Machine-learning estimates, not calculations

crystal; theory; remark; result
monoclinic LaVO₄(010)/trigonal CaMg₂N₂(101̄1) interface; ML-estimated r²SCAN+rVV10; -; work of interfacial separation 1.03 J m⁻²
cubic LiZn(100)/monoclinic Ga₂O₃(100) interface; ML-estimated r²SCAN+rVV10; this method failed a lab check: work of separation; work of interfacial separation 1.23 J m⁻²
cubic Cu₃Au(100)/rhombohedral MoS₂(0001) interface; ML-estimated r²SCAN+rVV10; this method failed a lab check: work of separation; work of interfacial separation 1.39 J m⁻²
tetragonal TiH₂(101)/cubic LaTe(100) interface; ML-estimated r²SCAN+rVV10; -; work of interfacial separation 1.01 J m⁻²
Pm-3m RbCaF3(100) on P4/mmm K2PdCl4(001); ML-estimated r²SCAN+rVV10; -; work of interfacial separation 0.47 J m⁻²
Pm-3m YB6(111) on R-3c IrF3(0001); ML-estimated r²SCAN+rVV10; this method failed a lab check: work of separation; work of interfacial separation 3.02 J m⁻²
TiAl(101) coating on rutile-type IrO₂(101); ML-estimated r²SCAN+rVV10; this method has passed no lab check, and failed one on pairs that react; work of separation (WoS) 5.21 J m⁻²
hexagonal WC(101̄0)/cubic LaS(100) interface; ML-estimated r²SCAN+rVV10; -; work of interfacial separation 2.58 J m⁻²